# Output of a DFT surrogate for possibly hypothetical materials (not first-principles results)

With ML-RPBE, we obtain for the monoclinic Nd$_{5}$Se$_{4}$Zn(10$\bar{1}$) surface (C2/m) an adsorption energy of C by RPBE of 2.6 eV.